At the ML-HSE06 on a learned potential's paths level, Ag migration by the vacancy mechanism in Ag2GeO3 [P-1] (charge: 2, path: the easiest) shows a migration barrier of 0.3 eV.